crystal  symmetry  theory  width of hyperbolic range [eV]
TaAl3Cr2IrW  P21/m  ML-r2SCAN meta-GGA  0.000
LaTaCuSi  Cmmm  ML-r2SCAN meta-GGA  0.000